Estimated by a model fitted to DFT

* tetragonal Cu₂HgGeS₄ (110) with a rhombohedral Bi₄Se₃ (0001) overlayer: ML-estimated r²SCAN+rVV10 (remark: this method failed a lab check: work of separation) interface separation energy 0.41 J m-2
* tetragonal Pd₄Se (110) with a face-centered cubic Al (111) overlayer: ML-estimated r²SCAN+rVV10 interface separation energy 4.29 J m-2
* cubic SnF₃ (100) with an orthorhombic LaAsTe (101) overlayer: ML-estimated r²SCAN+rVV10 interface separation energy 0.48 J m-2
* cubic AlP (110) with an orthorhombic SrH₂ (100) overlayer: ML-estimated r²SCAN+rVV10 interface separation energy 1.34 J m-2
* Cmcm TiSi2(021) on Pnma Ni2Ge(100): ML-estimated r²SCAN+rVV10 interface separation energy 2.98 J m-2
* cubic Li₂Te (111) with a cubic InSb (111)A overlayer: ML-estimated r²SCAN+rVV10 interface separation energy 0.55 J m-2
* tetragonal YSi₂ (001) with a cubic ScPt₃ (111) overlayer: ML-estimated r²SCAN+rVV10 interface separation energy 3.22 J m-2
* rhombohedral Sb₂TeSe₂ (0001) with an orthorhombic NaAlF₄ (010) overlayer: ML-estimated r²SCAN+rVV10 interface separation energy 0.22 J m-2
* Fm-3m Rb2PtCl6(111) on C2/m MnPS3(001): ML-estimated r²SCAN+rVV10 interface separation energy 0.22 J m-2
* tetragonal FeGa₃ (001) with an anti-ThCr2Si2-type Gd₂BiO₂ (001) overlayer: ML-estimated r²SCAN+rVV10 (remark: this method failed a lab check: work of separation) interface separation energy 1.99 J m-2
* cubic PbTe (111) with a hexagonal ZnS (0001)A [4H polytype] overlayer: ML-estimated r²SCAN+rVV10 interface separation energy 0.37 J m-2
* Fm-3m Yb(111) on P-4m2 Si3Ge(110) [diamond structure (100)]: ML-estimated r²SCAN+rVV10 (remark: this method failed a lab check: work of separation) interface separation energy 2.27 J m-2
* NaCl-type PaAs (100) with a hexagonal WN (0001) overlayer: ML-estimated r²SCAN+rVV10 interface separation energy 4.03 J m-2
* cubic BaF₂ (110) with a chalcopyrite-type ZnSnSb₂ (110) overlayer: ML-estimated r²SCAN+rVV10 interface separation energy 0.5 J m-2
* loellingite FeAs₂ (010) with a γ-Ni (110) overlayer: ML-estimated r²SCAN+rVV10 (remark: this method failed a lab check: work of separation) interface separation energy 2.7 J m-2
* Ba (110)/K-terminated KMgF₃ (001) (cubic perovskite type) interface: ML-estimated r²SCAN+rVV10 (remark: this method failed a lab check: a work of adhesion's change between two substrates) work of interfacial separation per unit area 0.25 J m-2
* trigonal HfS₂ (0001) with a rhombohedral KYS₂ (0001) overlayer: ML-estimated r²SCAN+rVV10 interface separation energy 0.26 J m-2
* orthorhombic SrCaGe (101) with a C11b TaNi₂ (112) overlayer: ML-estimated r²SCAN+rVV10 (remark: this method failed a lab check: work of separation) interface separation energy 2.22 J m-2
* tetragonal TiAl₃ (101) with a rutile-type IrO₂ (101) overlayer: ML-estimated r²SCAN+rVV10 interface separation energy 4.9 J m-2
* cubic BaSnO₃ (110) with an orthorhombic BiInO₃ (010) overlayer: ML-estimated r²SCAN+rVV10 interface separation energy 2.63 J m-2
* FeB-type ZrGe (001) with an orthorhombic PtSi (011) overlayer: ML-estimated r²SCAN+rVV10 interface separation energy 2.08 J m-2
* trigonal BaMg₂As₂ (0001) with a cubic ZnS (110) overlayer: ML-estimated r²SCAN+rVV10 interface separation energy 0.8 J m-2
* Ca (111)/MoSi₂ (101) (molybdenum disilicide type) interface: ML-estimated r²SCAN+rVV10 (remark: this method has passed no lab check, and failed one on pairs that react) work of interfacial separation per unit area 2.35 J m-2
* cubic Cu₃Au (111) with a trigonal Co₂AlSi₂ (0001) overlayer: ML-estimated r²SCAN+rVV10 interface separation energy 2.81 J m-2